ML estimates (not simulated directly)

| Crystal | Symmetry | Functional | Remark | Predicted bandgap energy [eV] |
|---|---|---|---|---|
| In5RhMg2 | No. 123 | ML-DFT (r2SCAN) | - | 0.0 |
| Cs4H9AuC9N2Cl2 | No. 2 | ML-r2SCAN+rVV10 | - | 3.6 |
| potassium hexafluoroyttrate | No. 14 | ML-DFT (r2SCAN) | - | 7.5 |
| OsAg9In2Br8Cl16 | No. 59 | ML-r2SCAN+rVV10 | - | 0.0 |
| Ca2Al2Te5 | C2/c | ML-DFT (r2SCAN) | - | 2.2 |
| Pb2PdNi3Dy12 | No. 139 | ML-DFT (r2SCAN) | 4f levels left out | 0.0 |
| Bi3GaBa2 | No. 25 | ML-r2SCAN+rVV10 | - | 0.0 |
| NpSr2Rb3O6 | No. 12 | ML-DFT (r2SCAN) | - | 1.1 |